| crystal | space group | theory | least unscreened plasma energy over polarisations [eV] |
|---|---|---|---|
| HfAl14Zn2 | P4/mmm | ML-r²SCAN | 5.12 |
| La₂IrSn | #38 | ML-r²SCAN | 2.25 |
| Ca₂Ag₇Ge₂ | #12 | ML-r²SCAN | 3.43 |
| MgYCuZn₃ | #69 | ML-r²SCAN | 4.47 |
| BaPt6B4 | P-3m1 | ML-r²SCAN | 3.72 |
| SrMgIn₃ | #119 | ML-r²SCAN | 2.86 |
| La₄CuAs₄Pd | #194 | ML-r²SCAN | 0.92 |
| YAu₂Ge₂ | #139 | ML-r²SCAN | 4.63 |
| LaPt₂Sn₂ | #129 | ML-r²SCAN | 3.41 |
| Li2Ca2GaSn8Ru8 | P42/nnm | ML-r²SCAN | 1.92 |
| TiGa₃Si₂ | #191 | ML-r²SCAN | 4.69 |
| Cu₅Au₂Sn | #47 | ML-r²SCAN | 6.62 |